Estimates, from a fitted model

For each compound: ML-estimated elastic constant C11 [GPa]; ML-estimated Debye temperature [K]; ML-estimated bulk modulus [GPa]; ML-estimated highest phonon frequency [cm⁻¹]
As2PbSe5, 41 166 26 280
CrSbF6, 35 290 15 620
SiGe2Mo5, 410 500 240 420
HgAg3I5, 20 88.3 15 150
DyTa, 130 193 90 140
Sb0.98As0.02, 90 207 40 160
DyHf3BrPb3O10, 150 293 90 750
AlDyCu, 130 311 90 280
Ba5P3O12F, 110 361 74 1100
Ta3Ni, 390 295 230 270
Ca3N, 72 274 33 350
KCaF3, 110 419 50 380
CuV4, 240 417 170 300
Fd-3m NiRh2O4, 240 363 190 630
Cd2O, 110 205 71 340
Zr2Ge2PdO10, 330 526 180 830